ML-HSE06 with spin–orbit coupling predicts that Al0.0625Ga0.9375As/Hg0.3125Zn0.6875S0.875Se0.125, strained to In0.0625Al0.9375P (001) (remark: this method failed a lab check) has a conduction band offset E_c(Hg0.3125Zn0.6875S0.875Se0.125) − E_c(Al0.0625Ga0.9375As) of -0.64 eV. ML-HSE06 with spin–orbit coupling gives In0.125Al0.0625Ga0.8125Sb/Al0.5625Ga0.4375As0.125Sb0.875, strained to GaSb (001) (remark: this method failed a lab check) a conduction band offset E_c(Al0.5625Ga0.4375As0.125Sb0.875) − E_c(In0.125Al0.0625Ga0.8125Sb) of 0.39 eV. ML-HSE06 with spin–orbit coupling predicts that In0.1875Ga0.8125As0.3125Sb0.6875/In0.5Al0.5As0.375P0.625, strained to InP (001) (remark: this method failed a lab check) has a conduction band offset E_c(In0.5Al0.5As0.375P0.625) − E_c(In0.1875Ga0.8125As0.3125Sb0.6875) of 0.24 eV. ML-HSE06 with spin–orbit coupling gives In0.125Al0.875N/Al0.875Ga0.125N, strained to Al0.3125Ga0.6875N (0001) (remark: this method failed a lab check) a conduction band offset E_c(Al0.875Ga0.125N) − E_c(In0.125Al0.875N) of 0.54 eV. ML-HSE06 with spin–orbit coupling predicts that GaP/In0.125Ga0.875As0.6875Sb0.3125, strained to Ge (110) (remark: this method failed a lab check) has a conduction band offset E_c(In0.125Ga0.875As0.6875Sb0.3125) − E_c(GaP) of -0.13 eV. ML-HSE06 with spin–orbit coupling predicts that In0.0625Al0.1875Ga0.75N/AlN on GaN(0001) (remark: this method failed a lab check) has a conduction band offset E_c(AlN) − E_c(In0.0625Al0.1875Ga0.75N) of 1.35 eV. ML-HSE06 with spin–orbit coupling predicts that GaSb/GaAs, strained to InP (001) (remark: this method failed a lab check) has a conduction band offset E_c(GaAs) − E_c(GaSb) of -0.64 eV. ML-HSE06 with spin–orbit coupling predicts that CdS0.6875Se0.0625Te0.25/In0.6875Ga0.3125P, strained to GaAs (001) (remark: this method failed a lab check) has a conduction band offset E_c(In0.6875Ga0.3125P) − E_c(CdS0.6875Se0.0625Te0.25) of 0.45 eV. ML-HSE06 with spin–orbit coupling gives In0.375Ga0.625As0.8125P0.1875/In0.1875Al0.6875Ga0.125P, strained to GaP (001) (remark: this method failed a lab check) a conduction band offset E_c(In0.1875Al0.6875Ga0.125P) − E_c(In0.375Ga0.625As0.8125P0.1875) of -0.04 eV. ML-HSE06 with spin–orbit coupling gives GaAs0.875Sb0.125/In0.125Al0.125Ga0.75Sb, strained to GaSb (110) (remark: this method failed a lab check) a conduction band offset E_c(In0.125Al0.125Ga0.75Sb) − E_c(GaAs0.875Sb0.125) of 1.04 eV. ML-HSE06 with spin–orbit coupling gives Al0.0625Ga0.9375Sb/InAs, strained to CdS0.3125Se0.6875 (110) (remark: this method failed a lab check) a conduction band offset E_c(InAs) − E_c(Al0.0625Ga0.9375Sb) of -0.99 eV. ML-HSE06 with spin–orbit coupling gives In0.5Ga0.5Sb/In0.8125Al0.1875As0.6875Sb0.3125, strained to InAs (001) (remark: this method failed a lab check) a conduction band offset E_c(In0.8125Al0.1875As0.6875Sb0.3125) − E_c(In0.5Ga0.5Sb) of -0.47 eV. ML-HSE06 with spin–orbit coupling gives In0.75Al0.25As0.375P0.625/In0.625Al0.375As0.5625P0.4375, strained to Al0.4375Ga0.5625As (001) (remark: this method failed a lab check) a conduction band offset E_c(In0.625Al0.375As0.5625P0.4375) − E_c(In0.75Al0.25As0.375P0.625) of 0.11 eV. ML-HSE06 with spin–orbit coupling gives In0.4375Al0.5625As0.75P0.25/ZnS0.5625Te0.4375, strained to GaAs (001) (remark: this method failed a lab check) a conduction band offset E_c(ZnS0.5625Te0.4375) − E_c(In0.4375Al0.5625As0.75P0.25) of 0.12 eV. ML-HSE06 with spin–orbit coupling predicts that In0.4375Al0.5625As/In0.25Ga0.75As0.125P0.875, strained to GaAs (001) (remark: this method failed a lab check) has a conduction band offset E_c(In0.25Ga0.75As0.125P0.875) − E_c(In0.4375Al0.5625As) of 0.04 eV. ML-HSE06 with spin–orbit coupling predicts that In0.5Al0.5P/GaAs0.875P0.125 on GaP(001) (remark: this method failed a lab check) has a conduction band offset E_c(GaAs0.875P0.125) − E_c(In0.5Al0.5P) of 0.38 eV. ML-HSE06 with spin–orbit coupling predicts that In0.8125Ga0.1875As/In0.6875Ga0.3125As0.3125P0.6875 on Ge(001) (remark: this method failed a lab check) has a conduction band offset E_c(In0.6875Ga0.3125As0.3125P0.6875) − E_c(In0.8125Ga0.1875As) of 0.38 eV. ML-HSE06 with spin–orbit coupling predicts that InAs0.875Sb0.125/In0.6875Al0.3125As0.875P0.125, strained to InAs (001) (remark: this method failed a lab check) has a conduction band offset E_c(In0.6875Al0.3125As0.875P0.125) − E_c(InAs0.875Sb0.125) of 0.43 eV. ML-HSE06 with spin–orbit coupling predicts that Al0.1875Ga0.8125As/Si0.78125Ge0.15625Sn0.0625 on InP(001) (remark: this method failed a lab check) has a conduction band offset E_c(Si0.78125Ge0.15625Sn0.0625) − E_c(Al0.1875Ga0.8125As) of -0.37 eV. ML-HSE06 with spin–orbit coupling predicts that In0.625Ga0.375Sb/In0.0625Ga0.9375Sb, strained to In0.25Al0.75Sb (001) (remark: this method failed a lab check) has a conduction band offset E_c(In0.0625Ga0.9375Sb) − E_c(In0.625Ga0.375Sb) of 0.04 eV. ML-HSE06 with spin–orbit coupling gives In0.1875Al0.6875Ga0.125As/Al0.8125Ga0.1875As0.8125Sb0.1875, strained to GaAs (001) (remark: this method failed a lab check) a conduction band offset E_c(Al0.8125Ga0.1875As0.8125Sb0.1875) − E_c(In0.1875Al0.6875Ga0.125As) of -0.08 eV. ML-HSE06 with spin–orbit coupling gives In0.5Al0.0625Ga0.4375As/In0.6875Ga0.3125As0.5P0.5, strained to GaAs (110) (remark: this method failed a lab check) a conduction band offset E_c(In0.6875Ga0.3125As0.5P0.5) − E_c(In0.5Al0.0625Ga0.4375As) of 0.04 eV. ML-HSE06 with spin–orbit coupling predicts that Cd0.75Mg0.25Te/CdTe, strained to Cd0.125Mg0.875Se0.5Te0.5 (001) (remark: this method failed a lab check) has a conduction band offset E_c(CdTe) − E_c(Cd0.75Mg0.25Te) of -0.22 eV. ML-HSE06 with spin–orbit coupling gives Al0.8125Ga0.1875As0.25Sb0.75/GaP, strained to ZnSe (001) (remark: this method failed a lab check) a conduction band offset E_c(GaP) − E_c(Al0.8125Ga0.1875As0.25Sb0.75) of 0.05 eV. ML-HSE06 with spin–orbit coupling predicts that Zn0.5625Cd0.4375S0.125Se0.875/In0.6875Al0.3125As0.1875P0.8125 on InSb(001) (remark: this method failed a lab check) has a conduction band offset E_c(In0.6875Al0.3125As0.1875P0.8125) − E_c(Zn0.5625Cd0.4375S0.125Se0.875) of 0.15 eV. ML-HSE06 with spin–orbit coupling gives Hg0.3125Cd0.25Mg0.4375S/AlP on Cd0.4375Mg0.5625S(001) (remark: this method failed a lab check) a conduction band offset E_c(AlP) − E_c(Hg0.3125Cd0.25Mg0.4375S) of 0.37 eV. ML-HSE06 with spin–orbit coupling predicts that AlP0.6875Sb0.3125/Al0.75Ga0.25As0.6875P0.3125 on GaAs(001) (remark: this method failed a lab check) has a conduction band offset E_c(Al0.75Ga0.25As0.6875P0.3125) − E_c(AlP0.6875Sb0.3125) of 0.14 eV. ML-HSE06 with spin–orbit coupling gives In0.375Ga0.625As0.375Sb0.625/GaAs0.8125Sb0.1875 on In0.25Al0.75Sb(001) (remark: this method failed a lab check) a conduction band offset E_c(GaAs0.8125Sb0.1875) − E_c(In0.375Ga0.625As0.375Sb0.625) of -0.23 eV. ML-HSE06 with spin–orbit coupling predicts that In0.25Ga0.75Sb/In0.5Ga0.5As0.75Sb0.25, strained to GaSb (110) (remark: this method failed a lab check) has a conduction band offset E_c(In0.5Ga0.5As0.75Sb0.25) − E_c(In0.25Ga0.75Sb) of -0.78 eV. ML-HSE06 with spin–orbit coupling gives Hg0.125Zn0.375Cd0.5S0.4375Se0.5625/In0.5625Al0.4375As0.6875Sb0.3125, strained to InAs (001) (remark: this method failed a lab check) a conduction band offset E_c(In0.5625Al0.4375As0.6875Sb0.3125) − E_c(Hg0.125Zn0.375Cd0.5S0.4375Se0.5625) of 0.38 eV. ML-HSE06 with spin–orbit coupling predicts that ZnTe/Zn0.0625Mg0.9375S0.4375Te0.5625, strained to GaAs (001) (remark: this method failed a lab check) has a conduction band offset E_c(Zn0.0625Mg0.9375S0.4375Te0.5625) − E_c(ZnTe) of -0.29 eV. ML-HSE06 with spin–orbit coupling gives GaAs0.0625Sb0.9375/In0.5Al0.4375Ga0.0625As, strained to ZnTe (001) (remark: this method failed a lab check) a conduction band offset E_c(In0.5Al0.4375Ga0.0625As) − E_c(GaAs0.0625Sb0.9375) of -0.31 eV.